These calculated values have been blurred a little, so none is exact.

The valence-band offset (bottom layer minus the top layer) that approximate r²SCAN+rVV10 with HSE06 band edges assigns to MoTe2 on phosphorene (remark: this method failed a lab check: barrier for holes) is -0.1 eV.
Using approximate r²SCAN+rVV10 with HSE06 band edges, we find that the valence-band offset (bottom layer minus the top layer) for GaSe on GeSe (remark: this method failed a lab check: barrier for holes) is 1.71 eV.
When the LaOCl/MgCl2 vdW heterojunction (remark: this method failed a lab check: barrier for holes) is treated with approximate r²SCAN+rVV10 with HSE06 band edges, the valence-band offset (bottom layer minus the top layer) is about -1.4 eV.
The predicted valence-band offset (bottom layer minus the top layer) for the Mo0.25W0.75Se2/PtTeSe vdW heterojunction (remark: this method failed a lab check: barrier for holes), using approximate r²SCAN+rVV10 with HSE06 band edges, is -0.34 eV.
The approximate r²SCAN+rVV10 with HSE06 band edges value of the valence-band offset (bottom layer minus the top layer) for the ZrNCl/BiClTe vdW heterojunction (remark: this method failed a lab check: barrier for holes) is about 1.40 eV.
In approximate r²SCAN+rVV10 with HSE06 band edges, the valence-band offset (bottom layer minus the top layer) associated with the PtS2/WS2 vdW heterojunction (remark: this method failed a lab check: barrier for holes) is 1.2 eV.
For reference, the approximate r²SCAN+rVV10 with HSE06 band edges valence-band offset (bottom layer minus the top layer) for the PtSeS/MoTeSe vdW heterojunction (remark: this method failed a lab check: barrier for holes) is about 0.64 eV.
This section concerns the PbI2/MoO3 vdW heterojunction (remark: unreliable, as it has next to no gap; this method failed a lab check: barrier for holes), whose valence-band offset (bottom layer minus the top layer) in approximate r²SCAN+rVV10 with HSE06 band edges is about -2.43 eV.
Based on approximate r²SCAN+rVV10 with HSE06 band edges, the valence-band offset (bottom layer minus the top layer) for the GaGeTe/MoSi2N4 vdW heterojunction (remark: this method failed a lab check: barrier for holes) is estimated at about -0.30 eV.
Turning to the GaS/WSSe vdW heterojunction (remark: this method failed a lab check: barrier for holes), the approximate r²SCAN+rVV10 with HSE06 band edges valence-band offset (bottom layer minus the top layer) amounts to 1.6 eV.
Approximate r²SCAN+rVV10 with HSE06 band edges | BiI3 on PtSeTe (remark: this method failed a lab check: barrier for holes) | valence-band offset (bottom layer minus the top layer) | about 2.0 eV
